Estimated by a model fitted to DFT

An Au–Ti defect pair (Au<sub>Si</sub>–Ti<sub>C</sub>) in 4H-CSi [P6<sub>3</sub>mc] was studied in surrogate HSE (remark: shallow levels aren't counted), where its (-1/0) level's depth below the conduction band minimum equals 1.85 eV. A K–O defect pair (K<sub>La</sub>–O<sub>i</sub>) in A-type La<sub>2</sub>O<sub>3</sub> was studied in ML-HSE (remark: shallow levels aren't counted), where its (-2/0) level's depth below the conduction band minimum equals 3.95 eV. Within surrogate HSE, Ge on Mg's site next to Y on Mg's site in MgO [Fm-3m] (remark: shallow levels aren't counted) is found to have a (+1/+3) level's depth below the conduction band minimum of 2.76 eV. Within ML-HSE, a F–Hf defect pair (F<sub>N</sub>–Hf<sub>Ga</sub>) in wurtzite GaN [P6<sub>3</sub>mc] (remark: shallow levels aren't counted) is found to have a (+1/+3) level's depth below the conduction band minimum of 1.31 eV. Within ML-estimated HSE, a N–Cu defect pair (N<sub>C</sub>–Cu<sub>i</sub>) in diamond (C) (remark: shallow levels aren't counted) is found to have a (+1/+2) level's depth below the conduction band minimum of 4.36 eV. An Al–Sr defect pair (Al<sub>Hf</sub>–Sr<sub>Hf</sub>) in m-HfO<sub>2</sub> was studied in estimated HSE (remark: shallow levels aren't counted), where its (-3/-1) level's depth below the conduction band minimum equals 3.71 eV. A Se–Co defect pair (Se<sub>Si</sub>–Co<sub>i</sub>) in diamond cubic Si [Fd-3m] was studied in ML-estimated HSE (remark: shallow levels aren't counted), where its donor ionization energy (0/+1) equals 0.12 eV. A Mg–Sr defect pair (Mg<sub>B</sub>–Sr<sub>B</sub>) in cubic AsB was studied in ML-estimated HSE (remark: shallow levels aren't counted), where its donor ionization energy (0/+1) equals 1.74 eV.